Learned estimates of DFT results for known or invented materials.

Within ML-r2SCAN, BCCoLa (P4/nmm, #129) is found to have an intraband plasma frequency of 3.09 eV. magnesium orthogermanate (Mg₂GeO₄) (Cmc2₁, #36) was studied in ML-r²SCAN0, where its electronic dielectric constant equals 3.14. Sc4SnSe8 (R3m) was studied in ML-HSEsol, where its static dielectric constant κ equals 14.6. The N_{O} defect in AlMg₂NO₂ (Cmc2₁, #36) was studied in ML-HSE06 (remark: further charges may be stable), where its trap level Et − Ev (+/0) equals 0.43 eV.